Learned estimates of DFT results for materials that may not exist:

Task: estimate the ML-DFT-r2SCAN result for amorphous Mg47As44Al9 oxide (remark: a learned potential made the glass).
Answer: E_form -2.51 eV atom⁻¹

Q: What does ML-r²SCAN+rVV10 give for double-layer AlGeTe3 (remark: this method failed a lab check)?
A: The reversible work of separation per unit interface area is 0.249 J/m^2.

Q: What does ML-r²SCAN+rVV10 with HSE06 band edges give for P42/mcm AgTaF6(001) on C2/c Y2SiO5(10-1)?
A: The valence band offset of AgTaF6 with respect to Y2SiO5 is -0.86 eV.

Q: What does ML-r²SCAN+rVV10 give for double-layer BaSb2F12 (remark: this method failed a lab check)?
A: The reversible work of separation per unit interface area is 0.284 J/m^2.

Q: What does ML-r²SCANh give for Sr2GdIrO6 [C2/m]?
A: The predicted VBM–CBM gap is 0.65 eV.

Task: estimate the ML-r²SCAN and r²SCAN+rVV10 result for SrGa2P2 [R-3].
Answer: static dielectric constant 15.8

Q: What does ML-r²SCAN+D3 give for germanium-silicon-antimony-tellurium-selenium glass (34 at.% Ge, 9 at.% Si, 12 at.% Sb, 29 at.% Te and 16 at.% Se) (remark: a learned potential made the glass)?
A: The E_form is 0.01 eV atom⁻¹.

Q: What does ML-DFT-PBEsol give for the ZrV2Mo (110) surface [Fm-3m]?
A: The electron work function is 4.32 eV.